Note: every value here is a machine-learned estimate of the named method's result; none was calculated or measured. Some random noise has been added.

When Hf-ended aluminium diboride-type HfB2(0001) coated with In(101), with Mn at 7.8 atoms per nm² at the boundary (remark: this method has passed no lab check, and failed one on pairs that react) is treated with ML-estimated r2SCAN+rVV10, the relaxed work of separation is 2.8 J/m².
In the ML-estimated r2SCAN description of the interface between W(110) and FeSi-type RhSi(001) containing Al at a coverage of 0.42 ML (remark: not checked against measurements), the relaxed interfacial work of separation is 3.01 J/m2.
Q: What is the ML-estimated r2SCAN relaxed work of separation for B-ended TaB2(0001) (aluminium diboride structure) covered first with a sheet density of 1.0e15 B atoms per cm² and then with Al(111) (remark: not checked against measurements)? A: 1.8 J/m².
If ML-estimated r2SCAN is used for the Na(110)/Ti-ended Mn5Si3-type Ti5Si3(10-11) stack with F at a coverage of 0.60 ML between the layers (remark: not checked against measurements), the resulting film-substrate work of separation (including relaxation, with the impurity remaining on the surface where it is more stable) is about 1.1 J/m2.
With the ML-estimated r2SCAN+rVV10 functional, the relaxed film-substrate work of separation for the TiN(001)/Ti-ended 211 MAX-type Ti2AlC(0001) interface after the addition of P at a coverage of 0.14 ML (remark: this method has passed no lab check, and failed one on pairs that react) works out to 1.1 J/m2.
The ML-estimated r2SCAN+rVV10 prediction for the relaxed separation work of La(111) in contact with Hf-ended aluminium diboride-type HfB2(0001) across an interface containing 5.2e14 atoms/cm² of Cr (remark: this method has passed no lab check, and failed one on pairs that react) is 2.96 J/m2.
The ML-estimated r2SCAN prediction for the work of separation (relaxed separated slabs minus the joined interface, per unit area, with the impurity on its preferred side) of ZrO2(001) (tetragonal zirconia structure) coated with Ag(001), with 12.4 F atoms per square nanometre at the boundary (remark: not checked against measurements) is 1.3 J/m2.
ML-estimated r2SCAN relaxed work of separation (cost per unit area of detaching the film, with the impurity on the more favourable face) for the Ru(0001)-on-YVO4(100) (zircon structure) interface carrying an amount of S equivalent to 1/4 ML (remark: not checked against measurements): 0.0 J/m2.
[ML-estimated r2SCAN+rVV10] The separation energy per unit area (after relaxation, impurity kept on the side that minimizes the energy) for Au(111) on zinc blende-type SiC(110) with Zr at a dose of 3.2e14 cm^-2 between them (remark: this method failed its lab check) is about 2.3 J/m2.
Checked the ML-estimated r2SCAN+rVV10 relaxed interfacial work of separation for the interface between Pt3Sn(111) and V-ended VB2(0001) (aluminium diboride structure) containing a sheet density of 3.0e14 Cr atoms per cm² (remark: this method has passed no lab check, and failed one on pairs that react) and got about 4.70 J/m2.
As for an interface holding 3.9 S atoms per square nanometre between Rh(001) and rutile-type TiO2(110) (remark: this method failed a lab check: a work of adhesion's change between two substrates), the separation energy per unit area (after relaxation, impurity kept on the side that minimizes the energy) with ML-estimated r2SCAN+rVV10 comes out at 0.6 J/m2.
Next is Pd(111)/RuO2(110) (rutile structure) with 3.8e14 Mn atoms per square centimetre between film and substrate (remark: this method has passed no lab check, and failed one on pairs that react), where ML-estimated r2SCAN+rVV10 puts the work of separation (relaxed separated slabs minus the joined interface, per unit area, with the impurity on its preferred side) at 2.2 J/m².
Property: interfacial work of separation (both surfaces relaxed, impurity retained by the one that binds it more strongly); system: the W(110)/LaAlO3(11-20) (rhombohedral perovskite structure) stack with N at a dose of 8.7e14 cm^-2 between the layers (remark: not checked against measurements); ML-estimated r2SCAN value: 1.02 J/m2.
Here the relaxed work of separation (impurity left on the energetically preferred surface) for an interface holding 1.3e15 atoms/cm² of B between Li(110) and HfC(110) (rock salt structure) (remark: not checked against measurements) is given by ML-estimated r2SCAN as 1.9 J/m².
For the work of separation (relaxed, with the impurity staying on whichever surface gives the lower energy) for the CuAu(101)-on-NaF(001) (rock salt structure) interface carrying 6.4 S atoms per square nanometre (remark: this method failed a lab check: a work of adhesion's change between two substrates), the ML-estimated r2SCAN+rVV10 value is 0.43 J/m2.
For the work of separation of Mg(0001) in contact with FeB-type TiB(210) across an interface containing F at an areal density of 8.9 nm^-2 (remark: not checked against measurements), ML-estimated r2SCAN yields about 1.2 J/m².
ML-estimated r2SCAN+rVV10 | the W(110)/V-ended V3Si(001) (A15 structure) interface after the addition of 8.0e14 atoms/cm² of Cl (remark: this method has passed no lab check, and failed one on pairs that react) | relaxed interfacial work of separation | 0.7 J/m2
